Calculated results with some random noise added

approximate HSE06 gives Zr at a site normally held by Si paired with the B_Si substitutional defect at nearest-neighbour distance in α-quartz SiO2 [P3221] (remark: the host may rearrange around B_Si–Zr_Si(+1)) a complex binding energy for total charge +1 of 0.39 eV.

approximate r2SCAN predicts that Ge substituting Ni and migrating via a Ni vacancy in NiSi2 (fluorite-type) (remark: In r2SCAN the search met a form with two or more host atoms on other elements' sites, 3.1 eV under the path's top) has a migration enthalpy (in all three dimensions) of 3.17 eV.

approximate HSE06 gives Zr occupying one Al site as a nearest neighbour of one C atom in place of a host O atom in α-Al2O3 a binding energy (attraction positive) for C_O(+2) + Zr_Al(+1) → C_O–Zr_Al(+3) of -0.25 eV.

approximate HSE06 gives Y at a site normally held by Ti as a nearest neighbour of Mg occupying one Ti site in anatase TiO2 a ε(-1/-3) above the valence band maximum of 1.29 eV.

approximate HSE06 predicts that a complex of a Hf atom occupying a La site and a Hf_La substitution in hexagonal La2O3 [P-3m1] (remark: a level of Hf_La(0) may be missing) has a binding energy of the neutral pair of 0.75 eV.

approximate HSE06 predicts that the Sn_In substitutional defect as a nearest neighbour of Si occupying one Ga site in crystalline InGaZnO4, with Ga and Zn ordered in rows has a binding energy with pair and constituents neutral of -0.1 eV.

approximate HSE06 predicts that F on O's site next to F on O's site in Hf0.5Zr0.5O2 in hafnia's polar orthorhombic form, with Hf and Zr in alternate (001) planes has a charge-conserving binding energy for F_O(-1) + F_O(-1) → F_O–F_O(-2) of 0.77 eV.

approximate HSE06 gives S at a N site paired with the N vacancy in cubic BN (remark: S_N–v_N(0) can rearrange into a lower defect; S_N–v_N(-2) can rearrange into a lower defect; S_N–v_N(-2) has rearranged away from the named sites; S_N–v_N can rearrange into a lower defect) a ε(0/-2) − E_V of 5.29 eV.

approximate HSE06 gives a complex of F at an O site and the Mg vacancy in rock-salt MgO a pair binding energy at total charge +2 of 0.05 eV.

approximate HSE06 predicts that mobile interstitial Ar [0] in LaAlO3 [R-3c] (rhombohedral) has a migration energy (in all three dimensions) of 0.84 eV.

approximate r2SCAN gives interstitial Au diffusion in C [Fd-3m] (diamond-cubic, charge -1) a migration enthalpy (in all three dimensions) of 7.02 eV.

approximate r2SCAN gives Be on the In site paired with a In vacancy [-4] in InP [F-43m] (zinc-blende) (remark: The guest and the vacancy have formal charges of one sign, so they may repel, and be kept together only by the definition) a migration energy (in all three dimensions) of 1.67 eV.